Estimated by a model fitted to DFT

## SiC, interstitial Co atom [+2], 3C
ML-r2SCAN results
hopping barrier for long-range diffusion: 2.44 eV

## rhombohedral LaAlO3, +2 state of Mn_i
estimated r2SCAN results
long-range migration barrier: 1.41 eV

## C (Fd-3m), Re migration by the interstitial mechanism, diamond-cubic, charge 0
ML-estimated r2SCAN results
migration barrier: 3.47 eV

## Al2O3 (C2/m), Cd migration by the vacancy mechanism, θ-phase, on Al's site, paired with a vacancy of Al, charge -3
ML-predicted r2SCAN results
diffusion barrier: 2.47 eV